tetragonal calcium selenate (CaSeO4) [I4_1/a, tetragonal], chlorine on the oxygen site
functional: ML-r2SCAN with HSE06 band edges
remark: further charges may be stable
(0/−1) acceptor level above the valence band: 3.19 eV

rhombohedral tin disulfide (SnS2) [R-3m, rhombohedral], nickel on the tin site
functional: ML-r2SCAN+rVV10 with HSE06 band edges
remark: further charges may be stable
(0/−1) acceptor level above the valence band: 1.77 eV

Ca3W2O9 [R-3c], Ni on W's site
functional: ML-r2SCAN with HSE06 band edges
remark: further charges may be stable
(0/−1) acceptor level above the valence band: 1.57 eV

triclinic Eu3AuO6 [P-1, triclinic], vacancy on the oxygen sublattice
functional: ML-HSE06
remark: further charges may be stable
(0/−1) acceptor level above the valence band: 2.07 eV

monoclinic ordered Ga0.25Al0.75N [Pm, monoclinic], nitrogen on the gallium site
functional: ML-DD-RSH-CAM
remark: further charges may be stable
(0/−1) acceptor level above the valence band: 3.11 eV

cubic Ga8BiSb7 [F-43m, cubic], carbon on the antimony site
functional: ML-DD-RSH-CAM
remark: further charges may be stable
(0/−1) acceptor level above the valence band: 0.02 eV

rhombohedral FrLuPo2 [R-3m, rhombohedral], vacancy on the francium sublattice
functional: ML-HSE06
remark: further charges may be stable
(0/−1) acceptor level above the valence band: 0.02 eV

LaBi3Se6 [P21/m], Mg on La's site
functional: ML-r2SCAN+rVV10 with HSE06 band edges
remark: further charges may be stable
(0/−1) acceptor level above the valence band: 0.04 eV

orthorhombic caesium tetrafluoroborate (CsBF4) [Pnma, orthorhombic], oxygen on the fluorine site
functional: ML-r2SCAN with HSE06 band edges
remark: further charges may be stable
(0/−1) acceptor level above the valence band: 5.31 eV

monoclinic silver selenite (Ag2SeO3) [P2_1/c, monoclinic], nitrogen on the oxygen site
functional: ML-r2SCAN with HSE06 band edges
remark: further charges may be stable
(0/−1) acceptor level above the valence band: 1.35 eV

cubic silicon nitride (Si3N4) [Fd-3m, cubic], vacancy on the nitrogen sublattice
functional: ML-DD-RSH-CAM
remark: further charges may be stable
(0/−1) acceptor level above the valence band: 4.89 eV

Sr7GeN6 [Pbcn], Li on Sr's site
functional: ML-DD-RSH-CAM
remark: further charges may be stable
(0/−1) acceptor level above the valence band: 0.83 eV

monoclinic BaGa2Si2O8 [C2/c, monoclinic], potassium on the barium site
functional: ML-HSE06
remark: further charges may be stable
(0/−1) acceptor level above the valence band: 0.67 eV

CsBeVS3 [Pnma], Cs vacancy
functional: ML-r2SCAN with HSE06 band edges
remark: further charges may be stable
(0/−1) acceptor level above the valence band: 0.52 eV

cubic ordered In0.25Al0.75N [P-43m, cubic], vacancy on the nitrogen sublattice
functional: ML-DD-RSH-CAM
remark: further charges may be stable
(0/−1) acceptor level above the valence band: 4.42 eV

Y4N2Te3 [C2/m], Sb on Te's site
functional: ML-HSE06
remark: further charges may be stable
(0/−1) acceptor level above the valence band: 0.57 eV